Estimates for ideal, clean interfaces

formula & functional & remark & work of separation [J/m2] \\
\hline
ruthenium diboride (110) grown on PrPt2(110) & ML-r2SCAN+rVV10 & - & 3.51 \\
α-W(110) grown on rhodium silicide (100) & ML-r2SCAN+rVV10 & - & 4.38 \\
dinickel silicide (100) covered by gallium(010) & ML-r2SCAN+rVV10 & this method has passed no lab check, and failed one on pairs that react & 2.71 \\
Pm-3m TmAu(100) on Pm-3m YbHg(111) & ML-r2SCAN+rVV10 & - & 2.29 \\
platinum(111) grown on hexagonal molybdenum ditelluride (0001) & ML-r2SCAN+rVV10 & this method failed a lab check: work of separation & 1.25 \\
indium phosphide (110) grown on barium bismuthate (111) & ML-r2SCAN+rVV10 & - & 1.72 \\
manganese bismuth (10-10) grown on magnesium(10-11) & ML-r2SCAN+rVV10 & - & 1.23 \\
platinum manganese (001) grown on LaCd(111) & ML-r2SCAN+rVV10 & - & 2.67 \\
WC-terminated ditungsten carbide (110) covered by gold(001) & ML-r2SCAN+rVV10 & this method has passed no lab check, and failed one on pairs that react & 3.06 \\
AgScSe2(10-12) grown on magnesium antimonide (0001) & ML-r2SCAN+rVV10 & - & 1.02 \\
CaMg2Sb2(0001) grown on zirconium disulfide (0001) & ML-r2SCAN+rVV10 & - & 0.48 \\
ThNi2(0001) grown on A15 tungsten(111) & ML-r2SCAN+rVV10 & - & 5.93 \\
indium(101) grown on SmRh(100) & ML-r2SCAN+rVV10 & - & 2.96 \\
P63/mmc PtSb(10-10) on Pnma LaLuO3(100) & ML-r2SCAN+rVV10 & this method failed a lab check: work of separation & 0.75 \\
Im-3m Nb(111) on I-42d CuGaS2(103) & ML-r2SCAN+rVV10 & this method failed a lab check: work of separation & 3.2 \\
P4132 Mo3Al2C(110) on Fm-3m LiBr(110) & ML-r2SCAN+rVV10 & this method failed a lab check: work of separation & 0.61 \\
indium arsenide (111)A grown on rhombohedral gallium oxide (0001) & ML-r2SCAN+rVV10 & - & 0.57 \\
Fm-3m GeTe(100) on P-4m2 AlInP2(112) [zincblende (110)] & ML-r2SCAN+rVV10 & - & 0.81 \\
NbPd3(101) grown on magnesium iodide (0001) & ML-r2SCAN+rVV10 & this method failed a lab check: work of separation & 0.67 \\
Ta-terminated ditantalum boride (001) covered by platinum(111) & ML-r2SCAN+rVV10 & this method has passed no lab check, and failed one on pairs that react & 6.01 \\
Pnma PtGe(011) on Fm-3m NiSi2(110) & ML-r2SCAN+rVV10 & - & 1.66 \\
Ti3O(0001) grown on Ba5Sb4(201) & ML-r2SCAN+rVV10 & this method failed a lab check: work of separation & 1.91 \\
Fm-3m Au(110) on I4/mmm TiAl3(001) & ML-r2SCAN+rVV10 & - & 3.21 \\
calcium(110) grown on Co2FeAl(100) & ML-r2SCAN+rVV10 & - & 2.68 \\
yttrium dihydride (110) grown on barium tungstate (101) & ML-r2SCAN+rVV10 & this method failed a lab check: work of separation & 1.12 \\
nickel monoaluminide (110) grown on NbPd3(101) & ML-r2SCAN+rVV10 & - & 3.87 \\
vanadium(100) grown on Ta5B6(111) & ML-r2SCAN+rVV10 & - & 4.73 \\
Fm-3m Pt(110) on P63/mmc Re(0001) & ML-r2SCAN+rVV10 & - & 4.61 \\
cubic niobium nitride (100) grown on cadmium telluride (100) & ML-r2SCAN+rVV10 & this method failed a lab check: work of separation & 0.63 \\
R-3m LiPb(10-11) on Pm-3m HoMg(100) & ML-r2SCAN+rVV10 & - & 1.97 \\
tantalum ditelluride (20-1) grown on dicobalt boride (211) & ML-r2SCAN+rVV10 & - & 1.23 \\
iron(110) grown on beryllium(0001) & ML-r2SCAN+rVV10 & - & 4.83 \\